Estimated by a model fitted to DFT

| Formula | Functional | Remark | Result |
|---|---|---|---|
| barium stannate (100) (Pm$\bar{3}$m) on a lanthanum fluoride selenide (10$\bar{1}$0) (P6$_3$/mmc) substrate | ML-estimated r2SCAN+rVV10 | - | separation work 0.88 J/m² |
| Fdd2 Y3Ge5(010) on P6/mmm BaAg5(11-21) | ML-estimated r2SCAN+rVV10 | - | separation work 1.54 J/m² |
| Pm-3m TmIn3(100) on P-6m2 WC(10-10) | ML-estimated r2SCAN+rVV10 | - | separation work 3.1 J/m² |
| Ca(001) on MgWO4(−111) (wolframite structure) | ML-estimated r2SCAN+rVV10 | this method failed a lab check: a work of adhesion's change between two substrates | ideal work of separation (W$_{sep}$) 1.64 J/m² |